A fitted model's guesses for materials that may not exist.

Crystal & Space group & Functional & Formation energy [eV per atom] \\
\hline
C$_{15}$H$_{11}$BrO$_4$Se & P-1 & ML-r2SCAN+rVV10 & -0.17 \\
NbZn$_2$Au & P4/mmm & ML-r2SCAN & -0.18 \\
Sr$_{16}$V$_2$Ni$_6$Pt$_3$Au$_3$ & Pmm2 & ML-r2SCAN & -0.34 \\
CsAu & Fm-3m & ML-r2SCAN+rVV10 & -0.26 \\
Al$_4$Ga$_2$Pd$_3$Pt$_6$ & P-6m2 & ML-r2SCAN & -0.84 \\
Y2IrIn & P4/mmm & ML-r2SCAN & -0.75 \\
CrFe$_8$Cu$_3$ & Pmmn & ML-r2SCAN & 0.11 \\
CdHgTe$_2$ & I-42d & ML-r2SCAN & -0.38 \\